Rough figures, taken from calculations and perturbed at random

Compound; Symmetry; Case; Method; Remark; Result
alpha-Al2O3; R-3c; C on O's site next to Zr on Al's site; approximate HSE06; "C_O–Zr_Al(+4) may not be converged; the host may rearrange around C_O–Zr_Al(+4)"; trap level Et − Ev (3+/4+) 1.54 eV
baddeleyite-type HfO2; -; yttrium incorporated on the hafnium sublattice paired with lutetium incorporated on the hafnium sublattice; approximate HSE06; "the host may rearrange around Lu_Hf–Y_Hf(+2); the host may rearrange around Lu_Hf–Y_Hf(+1)"; trap level Et − Ev (1+/2+) 0.3 eV
4H-SiC; P63mc; Cl on C's site next to interstitial O; approximate HSE06; -; trap level Et − Ev (1-/0) 2.95 eV